This document contains no calculations or measurements, only machine-learned estimates of what each named method would give. Some random noise has been added.

The estimated HSE06 result for the pairwise binding energy of the first-neighbour pair formed by the Cu_i defect and a single Ag interstitial in SiO2 (remark: all defects neutral) is 0.0 eV.
For the first-neighbour pair formed by an interstitial Au atom and interstitial Pd in zinc-blende ZnTe, the estimated HSE06 pair binding energy (neutral charge states, negative if unbound) is 1.5 eV.
The binding energy (neutral pair relative to its separate neutral parts, positive if bound) obtained with estimated HSE06 for Sb occupying one Be site adjacent to Ru at a site normally held by Be in wurtzite BeO is about 2.51 eV.
Within estimated HSE06, the pairing energy (isolated neutral defects minus neutral pair, positive if bound) for Pt at an interstitial site as a nearest neighbour of Te substituting for O in α-Al2O3 comes to 1.62 eV.
For a system consisting of polar orthorhombic HfO2 with the Mn_Hf substitutional defect sitting right next to Nb substituting for Hf (remark: all defects neutral), the estimated HSE06 defect-pair binding energy is 4.5 eV.
This section concerns Ti at an interstitial site in the first coordination shell of a single Ru atom replacing Al in rhombohedral LaAlO3, whose pair binding energy (energy of the isolated neutral defects minus that of the neutral pair) in estimated HSE06 is 4.7 eV.
If estimated HSE06 is used for a single N adatom and a single Ag adatom on neighbouring sites in monolayer WS2, the resulting defect-pair binding energy (all species neutral, positive for attraction) is 1.2 eV.
Method: estimated HSE06; property: complex binding energy (sum of the two neutral formation energies minus that of the neutral pair); structure: the vanadium-on-In substitution and Ta substituting for In on neighbouring sites in InGaAs2; value: about 0.5 eV.
The value we adopt for the estimated HSE06 binding energy (separated minus paired, all defects neutral) of the B interstitial directly beside the C_O substitutional defect in ZnO is 3.96 eV.
As for quartz-type GeO2 with the Y_Ge substitutional defect sitting right next to an extra Nb atom between lattice sites, the pair binding energy (energy of the isolated neutral defects minus that of the neutral pair) with estimated HSE06 comes out at about 6.3 eV.
